Surrogate-model predictions

Formula; Symmetry; Case; Functional; Remark; Result
monoclinic hafnia; P21/c; (La_Hf + Na_i) complex; estimated HSE06; -; binding energy (positive if they attract) (La_Hf(+1) + Na_i(+1) → La_Hf–Na_i(+2)) 0.07 eV
theta-aluminum oxide; -; (Ag_Al + Fe_Al) complex; ML-estimated HSE06; -; binding energy (positive if they attract) (Ag_Al(0) + Fe_Al(0) → Ag_Al–Fe_Al(0)) 0.52 eV
ZrO2; P42/nmc; As migration by the vacancy mechanism, tetragonal, on O's site, paired with a vacancy of O, charge -1; ML-predicted HSE06; -; migration barrier 3.68 eV
bixbyite indium(III) oxide; -; (La_In + Cu_i) complex; ML-estimated HSE06; shallow levels aren't counted; transition level above valence band (+2/+1) 1.44 eV